# Surrogate-model predictions for materials that may not exist (not simulated directly)

ML-r2SCAN+rVV10 with HSE06 band edges run on BeCdSn2As4 (No. 82), cobalt incorporated on the tin sublattice (Co_Sn) (remark: further charges may be stable) finished: (-/0) thermodynamic transition level above the valence band edge = 0.28 eV